Compound & Symmetry & System & Theory & Remark & Result \\
\hline
Sn₂Se(CN₂) & Pccn & N-on-Se antisite defect (NSe) & ML-r²SCAN with HSE06 band edges & further charges may be stable & (0/-) charge transition level above the VBM 0.0 eV \\
SrY₂Si₃O₁₀ & P1̄ & substitutional Zr impurity at the Y site (ZrY) & ML-hybrid DFT (HSE06) & further charges may be stable & (+/0) charge transition level above the VBM 5.5 eV \\
Y3Sn2Cu3 & P63/mcm & (0001) surface & ML-DFT (r2SCAN) & - & r2SCAN-calculated adsorption energy E_ads for OH -2.6 eV \\
CuZn(110) on top of SrMoO₃(110) (cubic perovskite structure) & - & - & ML-r²SCAN+rVV10 & this method failed a lab check & work of separation (WoS) 1.4 J/m^2 \\
NaGa₃SnP₄ & P3m1 & temperature: 300 & ML-r²SCAN+rVV10 & - & isotopically pure average lattice thermal conductivity at 300 K (r2SCAN, BTE) 9 W m-1 K-1 \\
LaMn₄In₄HgRu (021) & Pmmm & - & ML-DFT (r2SCAN) & - & work function 3.9 eV \\
CuYMnTe₃ & P2₁/m & - & ML-r²SCAN+rVV10 & - & formation energy from the elements -0.9 eV/atom \\
MnNi3 & P4/mmm & (110) surface & ML-DFT (r2SCAN) & - & work function 4.4 eV \\
LaScO₃–Na₀.₅K₀.₅NbO₃ heterointerface, pseudomorphic on KTa₀.₂₅Sb₀.₇₅O₃(001) & - & - & an ML model of a dielectric-dependent hybrid with spin–orbit coupling & this method failed a lab check & conduction band offset (K₀.₅Na₀.₅NbO₃ relative to LaScO₃) -3.2 eV \\
film of orthorhombic perovskite BaPbO₃(121) on rhombohedral NaScO₂(101̄4) & - & - & ML-r²SCAN+rVV10 with HSE06 band edges & - & valence band offset (BaPbO₃ relative to NaScO₂) -0.1 eV \\
SrMo2TeO9 & P21 & - & ML-hybrid DFT (HSE06) & - & estimated band gap 4.2 eV \\
B₃NO₆ & C2 & T = 300 K & ML-DFT (r2SCAN) & - & phonon thermal conductivity of the isotopically pure crystal 5 W m-1 K-1 \\
Ir(111) on top of W₂C(111) (ζ-Fe2N structure) & - & - & ML-r²SCAN+rVV10 & this method failed a lab check & work of separation (WoS) 4.3 J/m^2 \\
Zn₂SiS₄ & I4̄2m & - & ML-HSE06, on the structure from B3LYP & - & electronic contribution to the relative permittivity at the HSE06 level 4.9 \\
PrMnNi₄ & Cmmm & - & ML-DFT (r2SCAN) & 4f levels left out & estimated band gap 0.0 eV \\
tetragonal K₂MgH₄(001)/trigonal BaZnO₂(0001) interface & - & - & ML-r²SCAN+rVV10 & this method failed a lab check & work of interfacial separation 0.9 J/m^2 \\
Ac₅Ga₆Si₃Ge₄ & P4mm & - & ML-DFT (r2SCAN) & - & estimated band gap 0.0 eV \\
Ga₀.₈₇₅Al₀.₁₂₅As–Al₀.₃₁₂₅In₀.₆₈₇₅As heterointerface, pseudomorphic on InP(001) & - & - & ML-HSE06 with spin–orbit coupling & this method failed a lab check & valence band offset (Al₀.₁₂₅Ga₀.₈₇₅As relative to In₀.₆₈₇₅Al₀.₃₁₂₅As) 0.2 eV \\
FrRb₂In₃Ag₆Cl₁₈ & P2₁/m & - & ML-hybrid DFT (HSE06) & - & estimated band gap 3.1 eV \\
Zr6Zn2Ga4Cu3 & P4/mmm & - & ML-DFT (r2SCAN) & - & formation energy from the elements -0.4 eV/atom \\
PrSn₂ & Cmmm & - & ML-DFT (r2SCAN) & 4f levels left out & estimated band gap 0.0 eV \\
La₂C₂S & C2/c & - & ML-r²SCAN+rVV10 & - & formation energy from the elements -1.2 eV/atom \\
amorphous Ge₄₄Sb₃₀S₂₆ & - & - & ML-r²SCAN+rVV10 & a learned potential made the glass & E_form 0.0 eV/atom \\
S₂MnWO₆ & Fm3̄m & (Mn_W + W_Mn) defect complex, charge: 0 & ML-r²SCAN+U & - & antisite pair formation energy (nearby sites) 2.5 eV \\